Rough figures, taken from calculations and perturbed at random

| Formula | Symmetry | Case | Functional | Remark | Result |
|---|---|---|---|---|---|
| diamond cubic Si | Fd-3m | C on the Si sublattice adjacent to interstitial N | approximate HSE06 | - | depth of the +1/0 level below the CBM 0.58 eV |
| α-Al2O3 | - | Hf replacing an Al atom next to La at an Al site | approximate HSE06 | - | energy of the +2/+1 transition below the conduction band bottom 8.25 eV |
| 3C-SiC | F-43m | single O atom replacing C directly beside a single C vacancy | approximate HSE06 | - | +3/+2 level below the conduction band minimum 1.6 eV |
| diamond | - | beryllium on the carbon site next to an extra, interstitial carbon atom | approximate HSE06 | Be_C–C_i(+2) has rearranged away from the named sites; Be_C–C_i(0) has rearranged away from the named sites | transition level below conduction band (+2/0) 2.18 eV |
| β-Ga2O3 | C2/m | nearest-neighbor pair of the Ga vacancy and Zn in place of one Ga atom | approximate HSE06 | Zn_Ga–v_Ga(+1) can rearrange into a lower defect; the host may rearrange around Zn_Ga–v_Ga(+1); Zn_Ga–v_Ga can rearrange into a lower defect | charge transition level (+1/0) below the conduction band minimum 2.27 eV |